Estimated by a model fitted to DFT

ML-predicted HSE06 gives a single Ni interstitial adjacent to one Ni atom in an interstitial position in monoclinic ZrO2 a binding energy (positive if they attract) (Ni_i(+1) + Ni_i(+1) → Ni_i–Ni_i(+2)) of 0.08 eV.